Estimated by a model fitted to DFT

{"formula": "HfO2", "sg": "Pca21", "case": "B on Hf's site next to C on Hf's site", "xc": "estimated HSE06", "remark": "shallow levels aren't counted", "(−1/−3) level's depth below the conduction band minimum [eV]": 1.72}